Estimates for ideal, clean interfaces

{"formula": "hexagonal Na3As(0001) on top of cubic GaSb(111)A", "xc": "ML-r2SCAN+rVV10", "work of separation [J/m²]": 0.71}
{"formula": "β-Mo2N(001) on top of cubic InP(110)", "xc": "ML-r2SCAN+rVV10", "remark": "this method failed a lab check: work of separation", "work of separation [J/m²]": 2.09}
{"formula": "P4/mmm NbIr(101) on Pnnm CuSe2(010)", "xc": "ML-r2SCAN+rVV10", "work of separation [J/m²]": 2.59}
{"formula": "ZrSi2-type HfGe2(021) on top of antifluorite K2Te(110)", "xc": "ML-r2SCAN+rVV10", "remark": "this method failed a lab check: work of separation", "work of separation [J/m²]": 0.56}
{"formula": "R-3m RbNdO2(0001) on P21/c ZrO2(110)", "xc": "ML-r2SCAN+rVV10", "work of separation [J/m²]": 0.43}
{"formula": "antiperovskite Ti3InN(100) on top of cubic PbS(100)", "xc": "ML-r2SCAN+rVV10", "remark": "this method failed a lab check: work of separation", "work of separation [J/m²]": 2.28}
{"formula": "orthorhombic FeAl6(111) on top of bcc W(110)", "xc": "ML-r2SCAN+rVV10", "work of separation [J/m²]": 4.13}
{"formula": "P-3m1 TiS2(0001) on P42/nmc ZrO2(101)", "xc": "ML-r2SCAN+rVV10", "work of separation [J/m²]": 0.34}
{"formula": "tetragonal TaO2(100) on top of orthorhombic SrCO3(100)", "xc": "ML-r2SCAN+rVV10", "remark": "this method failed a lab check: work of separation", "work of separation [J/m²]": 1.37}
{"formula": "Al(001) bonded to WC-ended W2C(110)", "xc": "ML-r2SCAN+rVV10", "remark": "this method has passed no lab check, and failed one on pairs that react", "work of separation [J/m²]": 3.35}
{"formula": "monoclinic Ni3Sn4(001) on top of cubic VH2(110)", "xc": "ML-r2SCAN+rVV10", "work of separation [J/m²]": 2.23}
{"formula": "tetragonal CuAu(110) on top of cubic Mo3Ge(111)", "xc": "ML-r2SCAN+rVV10", "work of separation [J/m²]": 3.46}